{"formula": "La3ScNi2Ge2", "sg": "P4/mbm", "xc": "ML-r²SCAN", "phonon band centre [cm⁻¹]": 118}
{"formula": "silver(111) on SrO-terminated strontium titanate (001)", "xc": "ML-r2SCAN+rVV10", "remark": "this method failed a lab check", "work of adhesion (capped at twice the metal surface energy) [J/m^2]": 0.68}
{"formula": "La6Ti2O5S8", "sg": "P21/m", "xc": "ML-r2SCANh", "mass density [g/cm^3]": 4.93}
{"formula": "Ba5Mg8CuIr3Pt2", "sg": "Fmmm", "xc": "ML-r²SCAN", "interband imaginary permittivity ε″ at 1.5 eV": 17.2}